Surrogate-model predictions

Q: What does ML-hybrid DFT (HSE06) give for a Ni–Cu defect pair (Ni_i–Cu_i) in monoclinic HfO2 (P21/c, No. 14) (remark: shallow levels aren't counted)?
A: The transition level above valence band (-2/-3) is 5.63 eV.

Task: estimate the ML-estimated hybrid DFT (HSE06) result for a K–Ag defect pair (K_Si–Ag_Si) in Si-I (remark: shallow levels aren't counted).
Answer: transition level above valence band (0/-1) 0.81 eV

Task: estimate the ML-predicted hybrid DFT (HSE06) result for a Cu–Cu defect pair (Cu_i–Cu_i) in α-Al2O3 (R-3c, No. 167) (remark: shallow levels aren't counted).
Answer: transition level above valence band (+5/+4) 0.22 eV